Machine-learning estimates, not calculations

{"formula": "Im-3m Ta(100) on P63/mmc TiSe(10-10)", "xc": "ML-predicted r2SCAN+rVV10", "interfacial work of separation [J/m^2]": 2.81}
{"formula": "Re (0001) coating on PbWO4 (001)", "xc": "ML-predicted r2SCAN+rVV10", "remark": "this method failed a lab check: a work of adhesion's change between two substrates", "interfacial work of separation [J/m^2]": 1.03}
{"formula": "I4/mmm WSi2(101) on P213 FeSi(110)", "xc": "ML-predicted r2SCAN+rVV10", "remark": "this method failed a lab check: work of separation", "interfacial work of separation [J/m^2]": 3.92}
{"formula": "Fd-3m LiGa(110) on Fm-3m ZrO2(110)", "xc": "ML-predicted r2SCAN+rVV10", "remark": "this method failed a lab check: work of separation", "interfacial work of separation [J/m^2]": 1.5}
{"formula": "P6422 TaSi2(10-11) on R-3m NaYS2(0001)", "xc": "ML-predicted r2SCAN+rVV10", "remark": "this method failed a lab check: work of separation", "interfacial work of separation [J/m^2]": 0.45}
{"formula": "Tl2PtCl6 (111) [Fm-3m] covered by Co2AlSi2 (0001) [P-3m1]", "xc": "ML-predicted r2SCAN+rVV10", "remark": "this method failed a lab check: work of separation", "interfacial work of separation [J/m^2]": 0.47}
{"formula": "Ni3N (0001) [P6_322] covered by TiTe2 (0001) [P-3m1]", "xc": "ML-predicted r2SCAN+rVV10", "interfacial work of separation [J/m^2]": 1.71}
{"formula": "Sr (10-11) [P6_3/mmc] covered by Co (10-10) [P6_3/mmc]", "xc": "ML-predicted r2SCAN+rVV10", "interfacial work of separation [J/m^2]": 2.49}
{"formula": "Ti (10-11) [P6_3/mmc] covered by Ga (001) [Cmce]", "xc": "ML-predicted r2SCAN+rVV10", "interfacial work of separation [J/m^2]": 3.47}
{"formula": "FePt (001) [P4/mmm] covered by HfGe2 (010) [Cmcm]", "xc": "ML-predicted r2SCAN+rVV10", "interfacial work of separation [J/m^2]": 4.46}
{"formula": "K2PtS2 (001) [Immm] covered by Ni3Si (111) [Pm-3m]", "xc": "ML-predicted r2SCAN+rVV10", "remark": "this method failed a lab check: work of separation", "interfacial work of separation [J/m^2]": 0.57}
{"formula": "SrIn2P2 (0001) [P6_3/mmc] covered by NiAl (110) [Pm-3m]", "xc": "ML-predicted r2SCAN+rVV10", "remark": "this method failed a lab check: work of separation", "interfacial work of separation [J/m^2]": 2.05}
{"formula": "TmMg (100) [Pm-3m] covered by In (101) [I4/mmm]", "xc": "ML-predicted r2SCAN+rVV10", "interfacial work of separation [J/m^2]": 2.33}
{"formula": "PdCoO2 (01-15) [R-3m] covered by Ta (110) [Im-3m]", "xc": "ML-predicted r2SCAN+rVV10", "interfacial work of separation [J/m^2]": 4.71}
{"formula": "Sc5Si3 (0001) [P6_3/mcm] covered by W (111) [Im-3m]", "xc": "ML-predicted r2SCAN+rVV10", "interfacial work of separation [J/m^2]": 4.55}
{"formula": "InGaSb2 (001) [P-4m2] [zincblende (100)] covered by W (100) [Im-3m]", "xc": "ML-predicted r2SCAN+rVV10", "remark": "this method failed a lab check: work of separation", "interfacial work of separation [J/m^2]": 3.16}
{"formula": "Rb2O (110) [Fm-3m] covered by ThCl4 (101) [I4_1/amd]", "xc": "ML-predicted r2SCAN+rVV10", "interfacial work of separation [J/m^2]": 0.54}
{"formula": "HfN (100) [Fm-3m] covered by CoGe (100) [C2/m]", "xc": "ML-predicted r2SCAN+rVV10", "interfacial work of separation [J/m^2]": 2.41}
{"formula": "Ti (0001) coating on N-terminated Ta2N (0001)", "xc": "ML-predicted r2SCAN+rVV10", "remark": "this method has passed no lab check, and failed one on pairs that react", "interfacial work of separation [J/m^2]": 5.63}
{"formula": "Bi2Te3 (0001) [R-3m] covered by Sr3SnO (100) [Pm-3m]", "xc": "ML-predicted r2SCAN+rVV10", "remark": "this method failed a lab check: work of separation", "interfacial work of separation [J/m^2]": 1.15}
{"formula": "Ta2C (0001) [P-3m1] covered by W (100) [Im-3m]", "xc": "ML-predicted r2SCAN+rVV10", "interfacial work of separation [J/m^2]": 5.73}
{"formula": "V3Sn (111) [Pm-3n] covered by Cu (100) [Fm-3m]", "xc": "ML-predicted r2SCAN+rVV10", "interfacial work of separation [J/m^2]": 3.36}
{"formula": "Pt (111) [Fm-3m] covered by YCu5 (0001) [P6/mmm]", "xc": "ML-predicted r2SCAN+rVV10", "interfacial work of separation [J/m^2]": 5.15}
{"formula": "Ce (001) coating on AlF3 (11−20)", "xc": "ML-predicted r2SCAN+rVV10", "remark": "this method failed a lab check: a work of adhesion's change between two substrates", "interfacial work of separation [J/m^2]": 0.93}
{"formula": "Au (111) coating on Mo2N (100)", "xc": "ML-predicted r2SCAN+rVV10", "remark": "this method has passed no lab check, and failed one on pairs that react", "interfacial work of separation [J/m^2]": 2.65}
{"formula": "Fm-3m Pt(110) on P-4m2 InGaAs2(112) [zincblende (110)]", "xc": "ML-predicted r2SCAN+rVV10", "remark": "this method failed a lab check: work of separation", "interfacial work of separation [J/m^2]": 3.03}
{"formula": "Pnma TiSi(001) on Im-3m Ta(100)", "xc": "ML-predicted r2SCAN+rVV10", "interfacial work of separation [J/m^2]": 4.21}
{"formula": "CaMg2As2 (10-11) [P-3m1] covered by BaCu2O2 (112) [I4_1/amd]", "xc": "ML-predicted r2SCAN+rVV10", "interfacial work of separation [J/m^2]": 0.94}
{"formula": "Ce (001) coating on MoN (0001)", "xc": "ML-predicted r2SCAN+rVV10", "remark": "this method has passed no lab check, and failed one on pairs that react", "interfacial work of separation [J/m^2]": 4.18}
{"formula": "VIr3 (111) [Pm-3m] covered by MnPt (101) [P4/mmm]", "xc": "ML-predicted r2SCAN+rVV10", "interfacial work of separation [J/m^2]": 4.87}
{"formula": "Cmce BaSiN2(010) on F-43m CuCl(110)", "xc": "ML-predicted r2SCAN+rVV10", "interfacial work of separation [J/m^2]": 0.56}
{"formula": "ZrTe3 (001) [P2_1/m] covered by V3B2 (201) [P4/mbm]", "xc": "ML-predicted r2SCAN+rVV10", "interfacial work of separation [J/m^2]": 1.86}